Machine-learning estimates for known or invented materials (not simulated directly)

Calculations on the TaCoTe3 bilayer with ML-r²SCAN+rVV10 (remark: this method failed a lab check) yield a work of separation W_sep of 0.339 J/m^2. Calculations on the (110) surface of NaInSi2O6 (C2/c) with an ML model of the study of adsorption in HSE06 (starting from r²SCAN+rVV10's structures) yield a ΔE_ads(CO) at the HSE06 level of -0.41 eV. With ML-r²SCAN, we obtain for Fe16Rb4GeTe19 (C2, monoclinic) an electronic contribution to the dielectric constant from r2SCAN of 10.4. Calculations on the zinc oxide/AlGaN (Al fraction 0.125) heterojunction, (10−10) orientation, at the in-plane lattice constant of GaN with ML-HSE06+SOC (remark: this method failed a lab check) yield a conduction band lineup (second layer measured from the first layer) of 0.47 eV.